| formula | space group | method | remark | result |
|---|---|---|---|---|
| TaIr6Cu5 | No. 65 | ML-r2SCAN | - | permittivity at 633 nm (ε1) -7.5 |
| Al2O3(100) [C2/m] with a ScPt(110) [Pm-3m] overlayer | - | ML-r²SCAN+rVV10 | - | shortest distance across 2.31 Å |
| Ce2Mn5C4 | C2/m | ML-r2SCAN | - | log moment slope with log volume 1.86 |
| Na3YSi2O7 | P63/mmc | ML-r²SCAN + SOC | - | r2SCAN gap with the coupling 3.92 eV |
| HfTiGe2Ir2O12 | No. 102 | ML-r²SCAN+U | - | elastic constant (C12) 223 GPa |
| Ca12V4O19(001) surface | No. 12 | ML-r2SCAN | - | tensile surface stress averaged over directions 0.39 N/m |
| Ge32AsTe31 | No. 221 | ML-r2SCAN | - | net moment 0.000 μB per atom |
| BaIrGa3 | No. 65 | ML-r2SCAN | probably metallic, and in good metals electrons carry most of the heat | minimum lattice thermal conductivity 0.605 W/(m K) |
| Sr3Sn2S7 | No. 55 | ML-r²SCAN + SOC | - | r2SCAN gap with the coupling 0.80 eV |
| Fe3B2Rh3O10 | No. 55 | ML-r²SCAN+U | - | highest longitudinal phonon frequency at gamma 1142 cm-1 |
| K2PbHfS4 | No. 15 | ML-r²SCAN+rVV10 | - | estimated gap slope with log volume 3.07 eV |
| YBiSe3 | P21/m | ML-r²SCAN+rVV10 and r²SCAN | - | electron Frohlich coupling 1.53 |
| NaSc2Ga2FeO8 | No. 194 | ML-r²SCAN+U | - | Debye temperature 577 K |
| FeCu4Sb2RhO12 | Fm-3m | ML-r2SCAN | - | estimated least direct gap with spin-orbit coupling 0.79 eV |
| C12H10N10Zn | No. 2 | ML-HSE06 | - | estimated least direct gap 4.30 eV |
| LaPd6Co6 | No. 71 | ML-r2SCAN | - | reflectance (650 nm) 59.8 % |